Estimates, from a fitted model

For each compound: ML-estimated atomic volume [Å³]; ML-estimated shear modulus [gigapascals]; ML-estimated formation enthalpy [eV atom⁻¹]
Li$_4$TiF$_8$ | 10.12, 32, -3.35
MgCs$_2$H$_2$C$_4$N$_4$O | 17.91, 10, -0.52
Pr4Si3As3P5 | 22.6, 39, -1.00
MnTl2Te2 | 31.3, 12, -0.37
Ba$_2$CuRu$_6$N$_6$O$_6$ | 12.81, 52, -0.76
Tl$_4$CuSb$_2$Cl$_{12}$ | 28.2, 8, -1.00
Al$_2$P$_3$H$_7$Si$_5$LiO$_{12}$ | 12.91, 24, -2.04
Cu4AsH7Os2O2 | 9.68, 33, -0.32
Mg$_5$Sn$_{16}$Pd$_{10}$ | 20.4, 39, -0.53
Nd$_3$Sm$_5$O$_{12}$ | 15.32, 60, -3.77
PrPtPd | 19.27, 48, -0.95
Pr$_4$I$_2$O$_{11}$ | 15.50, 40, -2.49
Rb$_2$KS$_9$P$_3$ | 26.8, 7.3, -0.82
NdAl3V4O12 | 9.87, 100, -3.06
Rb$_2$CrCl$_5$O$_{15}$ (P3$_2$21) | 16.24, 7.7, -0.54
Cl$_9$SBrCsF$_5$ | 24.8, 4.0, -0.84